As₄Mn₂TiV (#6) by ML-DFT-r2SCAN -> E_form -0.61 eV per atom
(La₂O₃)₀.₅₃₈(SiO₂)₀.₂₃₁(TiO₂)₀.₂₃₁ glass by ML-r2SCAN+rVV10 (remark: a learned potential made the glass) -> mass density 5.57 g/cc
SrCa3O4 (Pm-3n) by ML-DFT-r2SCAN (remark: without LO-TO splitting) -> maximum zone-center phonon frequency (no LO-TO splitting) 409 cm-1
film of K(110) on SrSnO₃(001) by ML-r2SCAN+rVV10 with HSE06 band edges -> n-type Schottky barrier -0.19 eV
(001) Cu₂GeInLa surface (#129) by ML-DFT-r2SCAN -> surface energy per unit area 1.33 J/m^2
Br₆KRbTh (#163) by ML-r2SCAN+rVV10 -> me* 37 m₀
CaTe₅Zn₄ (#82) by ML-DFT-r2SCAN -> electronic contribution to the dielectric constant from r2SCAN 6.84
CaFe₃O₅ (#63) by ML-r2SCAN+U (remark: without LO-TO splitting) -> maximum zone-center phonon frequency (no LO-TO splitting) 662 cm-1
crystalline Zr/amorphous HfSiO₄ by ML-DFT-r2SCAN (remark: a learned potential made the glass; this method failed a lab check) -> effective work function 3.91 eV
Ba3CaSc2V2O12 (Pmma), temperature: 300 by ML-DFT-r2SCAN -> average LTC at 300 K excluding isotope scattering, from r2SCAN Boltzmann transport calculations 2.35 W/(m·K)
Zr3Pa2InN4 (P63/mmc), (21-30) surface by ML-DFT-r2SCAN -> surface energy per unit area 1.80 J/m^2
F₃GeIn (#11) by ML-PBEsol+U (remark: without LO-TO splitting) -> maximum zone-center phonon frequency (no LO-TO splitting) 479 cm-1
(102) AlBaO₃ScSnSr surface (#129) by ML-DFT-PBEsol -> vacuum work function 2.52 eV
Be₃O₄Sr (#182) by ML-DFT-r2SCAN -> optical permittivity ε_opt 3.04
amorphous Se39Ge19Te42 by ML-DFT-r2SCAN (remark: a learned potential made the glass) -> ε(0) 15.6
TlV2AlO8 (I222) by ML-DFT-r2SCAN -> me* 2.38 m₀